Approximate values: calculated results with some random noise added.

The table lists the approximate HSE06+SOC change in n-type Schottky barrier height for a-Ti₀.₅₀(Si,Ge)0.50/Si₀.₅Ge₀.₅ (wide contact sample 1, dopant: S on Ge, plane 2, site 3, NN: 2 Ge, 2 Si) as -0.42 eV.
Approximate r2SCAN (VASP, relaxed, k points: 4, spin orbit: False) change in n-type Schottky barrier height for Ga substituting for Si in plane 4 (site 1, 4 Si neighbors) at the a-Ti₀.₅₀Si₀.₅₀/Si interface, sample 11: 0.44 eV.
Approximate HSE06+SOC puts the change in n-type Schottky barrier height for Sb substituting for Si in plane 3 (site 1, 4 Si neighbors) at the a-Mo₀.₃₃Si₀.₆₇/Si interface, sample 4 at -0.68 eV.
The approximate HSE06+SOC number for the change in n-type Schottky barrier height of Sn_Si at the a-Mo₀.₃₃Si₀.₆₇/Si contact (sample 1, plane 1, site 2, neighbours: 2 Mo, 3 Si) is about 0.3 eV.
Based on approximate r2SCAN (VASP, relaxed), the change in n-type Schottky barrier height for Al substituting for Si in plane 3 (site 1, 4 Si neighbors) at the a-Ti₀.₅₀Si₀.₅₀/Si interface, sample 4 is estimated at 0.51 eV.
Method: approximate r2SCAN (VASP, relaxed); property: change in n-type Schottky barrier height; structure: Ga substituting for Si in plane 5 (site 1, 4 Si neighbors) at the a-Ti₀.₅₀Si₀.₅₀/Si interface, sample 2; value: 0.84 eV.
For Sb in a void of the film (site 2, with 3 Ti and 6 Si as neighbours) at a contact of amorphous Ti0.50Si0.50 on Si, wide sample 7, the change in n-type Schottky barrier height at the approximate r2SCAN (VASP, relaxed, k points: 3, spin orbit: False) level of theory is -0.22 eV.
If you need the change in n-type Schottky barrier height for an amorphous Ti₀.₅₀Ge₀.₅₀ contact on Ge (sample 3) with B in place of the Ge atom at site 5 in the film (adjacent to 5 Ti and 3 Ge), approximate r2SCAN (VASP, unrelaxed, k points: 2) gives about -0.03 eV.
The approximate HSE06+SOC prediction for the change in n-type Schottky barrier height of C in a void of the film (site 2, with 1 Ti as neighbours) at a contact of amorphous Ti0.33(Si,Ge)0.67 on Si0.5Ge0.5, sample 4 is about 0.05 eV.
At the approximate HSE06+SOC level, the change in n-type Schottky barrier height for Al for Si in plane 5 (site 3, with 4 Si as neighbours) at a contact of amorphous Ti0.50Si0.50 on Si, wide sample 3 is 0.5 eV.
As for Sn substituting for Si in plane 4 (site 1, 4 Si neighbors) at the a-Zr₀.₅₀Si₀.₅₀/Si interface, sample 2, the change in n-type Schottky barrier height with approximate r2SCAN (VASP, relaxed) comes out at -0.02 eV.
We consider an amorphous Ti₀.₅₀Si₀.₅₀ contact on Si (sample 7) with S in place of the Si atom at site 3 in the film (adjacent to 7 Ti and 1 Si), for which the approximate r2SCAN (VASP, relaxed, force limit: 0.01) change in n-type Schottky barrier height is -0.1 eV.
For As substituting for Si in plane 2 (site 1, 4 Si neighbors) at the a-Co₀.₅₀Si₀.₅₀/Si interface, sample 4, the change in n-type Schottky barrier height expected from approximate HSE06+SOC is -0.09 eV.
The entry for Ga substituting for Si in plane 3 (site 1, 4 Si neighbors) at the a-Ni₀.₅₀Si₀.₅₀/Si interface, sample 3 records the approximate HSE06 (VASP, unrelaxed) change in n-type Schottky barrier height as 0.56 eV.
If you need the change in n-type Schottky barrier height for B substituting for Si in plane 2 (site 1, 4 Si neighbors) at the a-Hf₀.₅₀Si₀.₅₀/Si interface, sample 1, approximate r2SCAN (VASP, relaxed, spin orbit: False) gives 0.39 eV.
For the change in n-type Schottky barrier height for S for Si in the film (site 8, with 5 Ti and 4 Si as neighbours) at a contact of amorphous Ti0.50Si0.50 on Si, wide sample 10, the approximate r2SCAN (VASP, relaxed, k points: 3) value is about 0.1 eV.
Turning to S_Si at the a-Ti₀.₅₀Si₀.₅₀/Si contact (sample 11, plane 1, site 3, neighbours: 6 Ti, 2 Si), the approximate HSE06+SOC change in n-type Schottky barrier height amounts to 0.17 eV.
